Formula & Functional & Remark & Formation energy E$_{f}$ [eV atom⁻¹] \\
\hline
amorphous Sr44Si35Al21 oxide & ML-r2SCAN+rVV10 & a learned potential made the glass & -3.24 \\
glassy Mo$_{49}$H$_{51}$ & ML-DFT-r2SCAN & a learned potential made the glass & 0.07 \\
glassy (ZrO$_{2}$)$_{0.408}$(WO$_{3}$)$_{0.318}$(Al$_{2}$O$_{3}$)$_{0.14}$(Nb$_{2}$O$_{5}$)$_{0.134}$ & ML-r2SCAN+rVV10 & a learned potential made the glass & -2.94 \\
amorphous H66N17Mg17 at 2.188 g/cm³ & ML-r2SCAN+rVV10 & a learned potential made the glass & -0.39 \\
glassy (SnO$_{2}$)$_{0.611}$(In$_{2}$O$_{3}$)$_{0.111}$(ZnO)$_{0.2}$(ZrO$_{2}$)$_{0.078}$ & ML-r2SCAN+rVV10 & a learned potential made the glass & -1.88 \\
melt-quenched amorphous Fe$_{78}$Zr$_{11}$B$_{11}$ & ML-DFT-r2SCAN & a learned potential made the glass & 0.05 \\
glassy (HfO$_{2}$)$_{0.49}$(SiO$_{2}$)$_{0.36}$(SrO)$_{0.15}$ & ML-r2SCAN+rVV10 & a learned potential made the glass & -3.41 \\
glassy (Ta$_{2}$O$_{5}$)$_{0.77}$(Bi$_{2}$O$_{3}$)$_{0.23}$ & ML-r2SCAN+rVV10 & a learned potential made the glass & -2.75 \\